Estimated by a model fitted to DFT

ML-predicted HSE06 gives the copper-oxygen pair (Cu_{Ca}–Oᵢ) in fluorite CaF₂ a binding energy (energy released on pairing) for Cu_{Ca}• + Oᵢ× -> (Cu_{Ca}–Oᵢ)• of 0.95 eV.
surrogate HSE06 predicts that the gallium-hydrogen pair (Ga_{O}–Hᵢ) in quartz-type GeO₂ has a binding energy (energy released on pairing) for Fermi energy at the conduction band edge of 0.68 eV.
surrogate HSE06 gives the zinc-sodium pair (Zn_{Ga}–Naᵢ) in monoclinic Ga₂O₃ a binding energy (energy released on pairing) for neutral pair from neutral constituents of 3.92 eV.
ML-HSE06 gives the calcium-zirconium pair (Ca_{Zr}–Zr_{O}) in monoclinic ZrO₂ a binding energy (energy released on pairing) for Ca_{Zr}′′ + Zr_{O}× -> (Ca_{Zr}–Zr_{O})′′ of 0.57 eV.
surrogate HSE06 predicts that the gallium-lithium pair (Ga_{C}–Liᵢ) in cubic diamond (C) has a binding energy (energy released on pairing) for neutral pair from neutral constituents of 5.6 eV.
ML-HSE06 gives a pair made of a substitutional nitrogen atom and the vanadium interstitial in c-Si a binding energy (energy released on pairing) for Fermi energy at the conduction band edge of 2.1 eV.
ML-estimated HSE06 predicts that the phosphorus-beryllium pair (P_{Ga}–Beᵢ) in wurtzite GaN in #186 has a binding energy (energy released on pairing) for Fermi energy at the conduction band edge of 1.6 eV.
ML-estimated HSE06 gives the tantalum-zirconium pair (Ta_{Sn}–Zr_{Sn}) in tetragonal rutile SnO₂ a binding energy (energy released on pairing) for neutral pair from neutral constituents of 0.16 eV.
estimated HSE06 gives a pair made of an iron atom occupying an aluminum lattice site and the vanadium interstitial in θ-Al₂O₃ in #12 a binding energy (energy released on pairing) for Fe_{Al}′ + vanadiumᵢ• -> (Fe_{Al}–vanadiumᵢ)× of 1.55 eV.
ML-predicted HSE06 predicts that the scandium-strontium pair (Sc_{Al}–Sr_{Al}) in wurtzite AlN in #186 has a binding energy (energy released on pairing) for Fermi energy at the valence band edge of -0.02 eV.
estimated HSE06 predicts that the copper-potassium pair (Cuᵢ–Kᵢ) in 4H-SiC in #186 has a binding energy (energy released on pairing) for Cuᵢ• + Kᵢ• -> (Cuᵢ–Kᵢ)•• of -0.15 eV.
ML-estimated HSE06 gives the carbon-lithium pair (C_{N}–Liᵢ) in cubic BN in #216 a binding energy (energy released on pairing) for C_{N}′ + Liᵢ• -> (C_{N}–Liᵢ)× of 1.26 eV.
ML-HSE06 gives the copper-sodium pair (Cu_{Hf}–Na_{Hf}) in monoclinic HfO₂ in #14 a binding energy (energy released on pairing) for Cu_{Hf}′ + Na_{Hf}′′ -> (Cu_{Hf}–Na_{Hf})′′′ of 0.98 eV.
ML-predicted HSE06 gives Mg on In's site next to interstitial Co in bixbyite In2O3 in Ia-3 a binding energy (energy released on pairing) for Fermi energy at mid-gap of 1.29 eV.
estimated HSE06 predicts that the bromine-vacancy pair (Br_{O}–v_{O}) in cubic MgO in #225 has a binding energy (energy released on pairing) for Fermi energy at the valence band edge of -0.44 eV.
ML-predicted HSE06 gives B on Ga's site next to F on As's site in zinc-blende GaAs in F-43m a binding energy (energy released on pairing) for B_{Ga}× + F_{As}•• -> (B_{Ga}–F_{As})•• of 0.35 eV.